# Values estimated by a neural network

Calculations on intermetallic NiPt3Au4 [P2/m, No. 10] with ML-DFT-r2SCAN yield a ΔHf of 0.01 eV per atom.